## Zn4O(AsO4)2 (P21/c, No. 14), hydrogen at an interstitial site
ML-r²SCAN with HSE06 band edges results
remark: further charges may be stable
(+1/0) CTL above the VBM: 3.70 eV